Approximate values from a learned model for real and hypothetical materials:

At the ML-r2SCAN+rVV10 level, glassy Ba$_{0.47}$Zr$_{0.42}$La$_{0.11}$O$_{1.475}$ (remark: a learned potential made the glass) shows a mass per unit volume of 5.37 g/cm3.